Task: estimate the ML-DFT-r2SCAN result for NbO on SiGe(001).
Answer: interface energy -0.08 J/m²

Task: estimate the ML-DFT-r2SCAN result for O-terminated diamond(110) contacted by TiCu2Al.
Answer: interface energy -3.33 J/m²

Q: What does ML-DFT-r2SCAN give for AlGaN2(0001) contacted by LaZn5?
A: The interface energy is 1.05 J/m².

Task: estimate the ML-DFT-r2SCAN result for GaP(001) contacted by SrGe.
Answer: interface energy -0.10 J/m²